## Zr<sub>5</sub>Sn<sub>3</sub>O in #51
ML-r2SCAN results
P-wave velocity V<sub>P</sub>: 5.25 km/s